Estimated by a model fitted to DFT

We ran ML-predicted r2SCAN+rVV10 on P2/c Lu2WO6(001) on Fm-3m CaF2(110) and found that its work of separation is 1.81 J m⁻².

We ran ML-predicted r2SCAN+rVV10 on Pnnm Pd2B(010) on P63/mmc Cr2AlC(10-10) and found that its work of separation is 2.39 J m⁻².

When Pnma Co2Si(100) on I4/m Nb5Te4(110) is calculated with ML-predicted r2SCAN+rVV10, the work of separation is 2.67 J m⁻².

We ran ML-predicted r2SCAN+rVV10 on tetragonal trinickel phosphide (101) deposited on rhombohedral Bi4Se3(0001) and found that its work of separation is 1.21 J m⁻².

We ran ML-predicted r2SCAN+rVV10 on cubic ceria(111) deposited on trigonal MgAl2C2(0001) and found that its work of separation is 1.61 J m⁻².

We ran ML-predicted r2SCAN+rVV10 on Pm-3m HfIr3(110) on Pmmn Cu3Ge(001) and found that its work of separation is 3.75 J m⁻².

When tetragonal NbPd3(112) deposited on cubic beryllium sulfide (110) is calculated with ML-predicted r2SCAN+rVV10 (remark: this method failed a lab check: work of separation), the work of separation is 1.49 J m⁻².

We ran ML-predicted r2SCAN+rVV10 on cubic SrPd2(111) deposited on tetragonal tin dioxide (101) (remark: this method failed a lab check: work of separation) and found that its work of separation is 2 J m⁻².